At the ML-HSE level, a (1 1 6)-oriented In<sub>2</sub>GaSb<sub>3</sub> surface [#119] (from the bulk band edges) shows an ionization energy of 4.74 eV. According to ML-HSE, a (0 0 1)-oriented sodium tungstate surface [#15] (from the bulk band edges) has an ionization energy of 7.94 eV. According to ML-HSE, a (1 0 -1)-oriented RbCaPO<sub>4</sub> surface [#11] (from the bulk band edges) has an ionization energy of 5.96 eV. At the ML-HSE level, a (0 0 1)-oriented NaB<sub>2</sub>O(OH)<sub>6</sub>·2H<sub>2</sub>O surface [#2] (from the bulk band edges) shows an ionization energy of 6.90 eV. At the ML-HSE level, a (1 1 1)-oriented lutetium orthovanadate surface [#63] (from the bulk band edges) shows an ionization energy of 8.59 eV. According to ML-r²SCAN, a (1 0 5)-oriented SiSnO<sub>4</sub> surface [#139] (from the bulk band edges) has an ionization energy of 8.35 eV. At the ML-HSE level, a (1 0 0)-oriented RbOH·4H<sub>2</sub>O surface [#14] (from the bulk band edges) shows an ionization energy of 6.65 eV. At the ML-HSE level, a (1 0 1)-oriented YbSF surface [#62] (from the bulk band edges) shows an ionization energy of 7.13 eV. At the ML-r2SCAN+rVV10 level, the (0001) surface of C32H30Ag2N4O8 [P3m1] (from the bulk band edges) shows an ionization energy of 4.92 eV. According to ML-r2SCAN+U, a (1 0 0)-oriented Mg<sub>3</sub>FeSi<sub>2</sub>O<sub>8</sub> surface [#26] (from the bulk band edges) has an ionization energy of 4.70 eV. At the ML-HSE level, a (0 1 3)-oriented Y<sub>3</sub>CuO<sub>2</sub>S<sub>3</sub> surface [#62] (from the bulk band edges) shows an ionization energy of 5.15 eV. At the ML-r²SCAN level, a (1 1 2)-oriented calcium zirconate surface [#62] (from the bulk band edges) shows an ionization energy of 6.67 eV. According to ML-HSE, a (1 1 0)-oriented YV<sub>2</sub>O<sub>6</sub> surface [#2] (from the bulk band edges) has an ionization energy of 6.78 eV. At the ML-HSE level, a (1 1 -1)-oriented InSi<sub>4</sub>P surface [#5] (from the bulk band edges) shows an ionization energy of 5.07 eV. At the ML-HSE level, a (1 0 0)-oriented TmScO<sub>3</sub> surface [#62] (from the bulk band edges) (remark: 4f levels left out) shows an ionization energy of 7.11 eV. At the ML-HSE level, a (10-14)-oriented SrZrN<sub>2</sub> surface [#166] (from the bulk band edges) shows an ionization energy of 3.26 eV.